Formula, Symmetry, Method, Theoretical maximum power conversion efficiency of a 0.5 μm thick solar cell from direct absorption [%]
cubic Fr2TlSbBr6, "Fm-3m, cubic", ML-r2SCAN shifted to the HSE06 gap with spin–orbit coupling, 23.5
Tb2Y2Fe3O10, P-1, ML-r2SCAN+U shifted to the HSE06 gap, 21.1
monoclinic Mg2ZnO3, "Cc, monoclinic", ML-r2SCAN shifted to the HSE06 gap, 0.0
Th(C2O4)2·4H2O, C2/c, ML-r2SCAN+rVV10 shifted to the HSE06 gap, 0.0
monoclinic CaFBr, "C2/m, monoclinic", ML-r2SCAN+rVV10 shifted to the HSE06 gap, 0.0
tetragonal K2SrI2F2, "I4/mmm, tetragonal", ML-r2SCAN shifted to the HSE06 gap with spin–orbit coupling, 0.0
trigonal RbIrIO6, "P312, trigonal", ML-r2SCAN shifted to the HSE06 gap, 24.4
Ag2CdGeTe3S, Cm, ML-r2SCAN+rVV10 shifted to the HSE06 gap, 24.5